Machine-learning estimates, not calculations

Calculations on Ti$_{3}$AlC(100) deposited on LaSeF(10$\bar{1}$0) with ML-predicted r2SCAN+rVV10 (remark: this method failed a lab check: work of separation) yield a work of separation of 0.97 J/m².
Calculations on ScAlN$_{2}$(100) [wurtzite (11-20)] deposited on SrSb$_{2}$O$_{6}$(10$\bar{1}$1) with ML-predicted r2SCAN+rVV10 yield a work of separation of 1.61 J/m².
With ML-predicted r2SCAN+rVV10, we obtain for Nb$_{3}$Sn(111) deposited on PbSe(111) (remark: this method failed a lab check: work of separation) a work of separation of 2.02 J/m².
Calculations on Fm-3m Rh(110) on Pbam Y4C5(110) with ML-predicted r2SCAN+rVV10 yield a work of separation of 3.6 J/m².
With ML-predicted r2SCAN+rVV10, we obtain for TaS$_{3}$(10$\bar{1}$) deposited on V(110) a work of separation of 3.15 J/m².
Calculations on WB$_{2}$(0001) deposited on CaSnF$_{6}$(01$\bar{1}$2) with ML-predicted r2SCAN+rVV10 (remark: this method failed a lab check: work of separation) yield a work of separation of 2.12 J/m².
With ML-predicted r2SCAN+rVV10, we obtain for Im-3m Ta(110) on P21/c SrNb2O6(010) (remark: this method failed a lab check: work of separation) a work of separation of 2.17 J/m².
With ML-predicted r2SCAN+rVV10, we obtain for Pm-3m ThTe(100) on P4/nmm ZrS(001) a work of separation of 1.89 J/m².
With ML-predicted r2SCAN+rVV10, we obtain for TaB(010) deposited on Pt$_{3}$Ge$_{2}$(100) a work of separation of 4.69 J/m².
Calculations on HfC(100) deposited on Rb$_{2}$SnCl$_{6}$(100) with ML-predicted r2SCAN+rVV10 (remark: this method failed a lab check: work of separation) yield a work of separation of 0.29 J/m².
With ML-predicted r2SCAN+rVV10, we obtain for Li$_{2}$Se(111) deposited on CaCd$_{2}$As$_{2}$(0001) a work of separation of 0.91 J/m².
With ML-predicted r2SCAN+rVV10, we obtain for Pm-3m HoRh(110) on F-43m ZnTe(100) (remark: this method failed a lab check: work of separation) a work of separation of 1.67 J/m².